Surrogate-model predictions for possibly hypothetical materials.

Nb8W6O7 in #123 | ML-r²SCAN | formation energy per atom -1.36 eV per atom
SnSi in #185 | ML-r²SCAN | predicted band-gap energy 0.44 eV
amorphous Zr62Sb38 oxynitride with 55% N | ML-r2SCAN with HSE06's shift (remark: a learned potential made the glass; this method failed a lab check) | predicted Tauc band gap 2.59 eV
HfTa2O7 in #33 | ML-r2SCAN+rVV10 | mh 4.3 mₑ
fluorite-type NiSi2, interstitial Si (Si(i)) diffusion, path: the easiest | ML-r2SCAN on a learned potential's paths | diffusion energy barrier 0.69 eV
Sr3CaLa4Fe4O16 in #1 | ML-r2SCANh | predicted band-gap energy 3.02 eV
Hf4ZrAl2Mo3Pt2 in #139 | ML-r²SCAN | incompressibility 174 GPa
Mg2NbN3 in #67 | ML-r²SCAN | electronic contribution to the dielectric constant 5.76
Sr2ThIr8SnGe6Si2 in #123 | ML-r²SCAN | modulus of rigidity 78 GPa
bilayer PdS2 | ML-r2SCAN+rVV10 (remark: this method failed a lab check) | interfacial work of separation 0.400 J/m^2
LiI(100)/InGaN2(100) [wurtzite (11-20)] | ML-r2SCAN+rVV10 (remark: this method failed a lab check) | separation work 0.93 J/m^2
SrZnO2 in #152 | ML-HSEsol | predicted band-gap energy 3.93 eV